These calculated values have been blurred a little, so none is exact

approximate HSE06 predicts that Be on B's site next to Be on B's site in zinc-blende BAs has a binding energy (positive if they attract) (Be_B(-1) + Be_B(-1) + 2 h⁺ → Be_B–Be_B(0)) of 0.27 eV.